Neural-network predictions for materials that may not exist:

ML-r2SCAN+rVV10 predicts that Pmmn Cu3Sn(100) on Fm-3m Ag(110) (remark: this method failed a lab check) has a separation work of 2.02 J/m².
ML-r2SCAN+rVV10 gives Fm-3m Li2O(111) on P42/mnm IrO2(110) (remark: this method failed a lab check) a separation work of 1.33 J/m².
ML-r2SCAN+rVV10 gives AlInAs₂ (100) [zincblende (110)] on SrAl₄O₇ (100) (remark: this method failed a lab check) a separation work of 0.92 J/m².
ML-r2SCAN+rVV10 gives Ge (100) on CdGeAs₂ (110) (remark: this method failed a lab check) a separation work of 1.39 J/m².